These calculated values have been blurred a little, so none is exact

| Compound | Space group | Case | Method | Result |
|---|---|---|---|---|
| monoclinic HfO2 | P21/c | Ba at a Hf site paired with W replacing a Hf atom | approximate HSE06 | binding energy (positive if they attract) (Ba_Hf(-1) + W_Hf(+2) → Ba_Hf–W_Hf(+1)) 0.8 eV |
| 4H-SiC | - | S on C's site next to Ti on Si's site | approximate HSE06 | charge-neutral pair binding energy 1.44 eV |